Every entry in this file is a machine-learned estimate of what the listed functional would return, not a calculated or measured result. Some random noise has been added.

In ML-predicted HSE06, the pair stabilization energy (energy saved by combining two neutral defects into a neutral complex) associated with the Na_W substitutional defect in the first coordination shell of one Ta atom in an interstitial position in bulk 2H-WSe2 is 6.2 eV.
For a system consisting of a defect pair in SnO with Re on the Sn sublattice next to a vacancy left by a missing O atom, the ML-predicted HSE06 defect binding energy (pair and separate parts all uncharged, positive means bound) is about 1.4 eV.
Density functional theory with ML-predicted HSE06 puts the binding energy (energy released when two neutral defects form a neutral pair) for the 1NN complex of a vacant Al site with H substituting for As in AlAs (F-43m) at about 1.8 eV.
We consider substitutional Br on the O site in the first coordination shell of a single S interstitial in In2O3, for which the ML-predicted HSE06 pair binding strength (energy by which the neutral pair lies below its separate neutral constituents) is 1.4 eV.
For a system consisting of the 1NN complex of one S atom in an interstitial position with the Bi-on-Sn substitution in SnO, the ML-predicted HSE06 neutral binding energy (referenced to the two isolated neutral defects, positive if pairing is favoured) is 0.7 eV.
In the ML-predicted HSE06 description of a pair of adjacent defects in GaAs (F-43m) comprising one Sc atom in place of a host Ga atom and Cd at a site normally held by Ga, the binding energy (drop in energy from two distant neutral defects to one neutral pair) is 0.4 eV.
What does ML-predicted HSE06 give for the pair binding energy (neutral charge states, negative if unbound) of a pair of adjacent defects in SnO2 comprising interstitial B and B substituting for Sn? 5.1 eV.
Note that the ML-predicted HSE06 neutral-pair binding energy (positive when the pair is more stable than its separate neutral parts) for one O atom in place of a host F atom with an interstitial Hf atom as its nearest neighbour in fluorite CaF2 is 8.08 eV.
Using ML-predicted HSE06, we find that the pair binding energy (neutral charge states, negative if unbound) for the nearest-neighbour pair of substitutional F on the C site and Mo at a site normally held by Si in 3C-SiC is about 2.3 eV.
The ML-predicted HSE06 defect-defect binding energy for the nearest-neighbour pair of Bi substituting for C and the Mo interstitial in 3C-SiC (remark: all defects neutral) is about 0.68 eV.
Entry for a defect pair in wurtzite ZnO with Ni on the Zn sublattice next to substitutional S on the O site: ML-predicted HSE06 binding energy (energy released when two neutral defects form a neutral pair) = 0.4 eV.
What does ML-predicted HSE06 give for the pairwise binding energy of Al substituting for W and the V_S defect on neighbouring sites in WS2 (P63/mmc) (remark: all defects neutral)? about 1.3 eV.
For ZnO (P63mc) with one Te atom in place of a host O atom sitting right next to Bi on the O sublattice (remark: all defects neutral), the ML-predicted HSE06 pair binding energy is 0.41 eV.
Method: ML-predicted HSE06; property: pairwise binding energy; structure: the nearest-neighbour pair of a single N atom replacing O and substitutional Ru on the Hf site in hafnon, HfSiO4 (remark: all defects neutral); value: 1.9 eV.
Property: binding energy (cost of moving the two defects far apart, all species neutral); system: a single B atom replacing Zn in the first coordination shell of Br at a site normally held by Te in zinc-blende ZnTe; ML-predicted HSE06 value: 0.31 eV.
